Calculated results with some random noise added

With approximate r²SCAN, we obtain for sulfur hopping between interstitial positions in Al2O3 in R-3c, No. 167 (corundum, q = +2) a migration barrier (in all three dimensions) of 1.81 eV.